In place of calculations or measurements, all entries below give a machine-learned model's estimate of what the named method would yield. Some random noise has been added.

The estimated HSE06 data give the pair binding strength (energy by which the neutral pair lies below its separate neutral constituents) for bulk hexagonal BN with C at a site normally held by N sitting right next to Ta occupying one B site as 4.5 eV.
We report the estimated HSE06 neutral-pair binding energy (positive when the pair is more stable than its separate neutral parts) for the Ru_i defect and one B atom in an interstitial position side by side in Ge (Fd-3m) as 2.3 eV.
Q: What is the estimated HSE06 neutral complex binding energy for Se substituting for Si and a single F interstitial on neighbouring sites in Si (Fd-3m)? A: 1.92 eV.
[estimated HSE06] The defect-pair binding energy for a complex of the Sb-on-Si substitution and a single Br atom replacing Ge at nearest-neighbour separation in SiGe, ordered as zinc blende (the real alloy is random) (remark: all defects neutral) is 1.46 eV.
In estimated HSE06, the complex binding energy (sum of the two neutral formation energies minus that of the neutral pair) associated with the nearest-neighbour pair of the Se monovacancy and As on the Se sublattice in monolayer MoSe2 is 1.2 eV.
The predicted pair binding strength (energy by which the neutral pair lies below its separate neutral constituents) for the Ni interstitial immediately neighbouring Cr occupying one Ga site in GaN (P63mc), using estimated HSE06, is 1.42 eV.
Estimated HSE06 puts the total vacancy-dopant binding energy for the dopant-decorated vacancy NSeV in Ge (Fd-3m) (remark: all defects neutral) at 3.8 eV.
Based on estimated HSE06, the binding energy (cost of moving the two defects far apart, all species neutral) for a pair of adjacent defects in wurtzite GaN comprising a single Pt atom replacing Ga and substitutional Br on the N site is estimated at 2.0 eV.
Going by estimated r2SCAN, the best-site segregation energy for Ag at an interstitial site at the interface between TaIr3 (relaxed from COD 1538001) and Si(001) (remark: an idealized interface) should be -1.3 eV.
Turning to the Rh (fcc)/Ge(110) heterointerface hosting an interstitial Mo atom (remark: an idealized interface), the estimated r2SCAN dopant segregation energy (positive if the dopant prefers the semiconductor interior to every interface site) amounts to about -2.2 eV.
In the case of the Rh(111)/tetragonal zirconia-type HfO2(001) boundary decorated with an amount of Cl equivalent to 0.58 ML (remark: this method failed a lab check: a work of adhesion's change between two substrates), the relaxed separation work (lower of the values for leaving the impurity on the film or on the substrate) from estimated r2SCAN+rVV10 is 0.4 J/m2.
This section concerns the Cd(0001)/FeSi-type CoSi(110) interface after the addition of Ti at 0.45 monolayer coverage (remark: this method has passed no lab check, and failed one on pairs that react), whose relaxed film-substrate work of separation in estimated r2SCAN+rVV10 is 2.0 J/m2.
Result for the TiPt3/Si(110) interface with Sn on a host lattice site (remark: an idealized interface), estimated r2SCAN level, segregation energy: -0.4 eV.
Checked the estimated r2SCAN best-site segregation energy for Pt3Ga on Si(001) with the S-on-Si substitution at the interface (remark: an idealized interface) and got -2.37 eV.
As for S occupying one Si site adjacent to Sc at a site normally held by Si in silicon (remark: all defects neutral), the defect-pair binding energy with estimated HSE06 comes out at 2.61 eV.
For reference, the estimated r2SCAN segregation energy (energy change on moving the dopant from inside the semiconductor to its most stable interface site) for Zr at an interstitial site at the boundary between Si(001) and a film of NbGe2 (remark: an idealized interface) is -2.38 eV.
The estimated HSE06 functional places the neutral-pair binding energy for one In atom in place of a host Ge atom and the P_Si substitutional defect in adjacent positions in the SiGe, ordered as zinc blende (the real alloy is random) lattice at about 1.8 eV.
System: the Ag(111)/tetragonal zirconia-type ZrO2(001) interface after the addition of a sheet density of 8.5e14 B atoms per cm² (remark: not checked against measurements); functional: estimated r2SCAN; separation energy per unit area (after relaxation, impurity kept on the side that minimizes the energy): 0.6 J/m2.
